Estimated by a model fitted to DFT

Compound	Theory	Remark	Work of separation [J/m²]
Cmcm HfGe2(010) on Im-3 IrP3(100)	ML-predicted r2SCAN+rVV10	this method failed a lab check: work of separation	2.55
P-421c Pd4Se(100) on Im-3m W(110)	ML-predicted r2SCAN+rVV10	-	4.94